- Ba4NiV10O30 (space group No. 5): ML-r²SCAN+U shifted to the HSE06 gap direct absorption onset at α = 10 μm⁻¹ 4.5 eV
- rubidium pyroselenite (Rb2Se2O5) (space group No. 11): ML-r²SCAN shifted to the HSE06 gap direct absorption onset at α = 10 μm⁻¹ 5.1 eV